Predictions of a model fitted to DFT for possibly hypothetical materials (not calculations)

Calculations on a (0001) slab of Cu5Ge3 (P63/mcm, #193) with ML-RPBE yield a RPBE-calculated hydrogen adsorption energy ΔE_H* of 0.11 eV.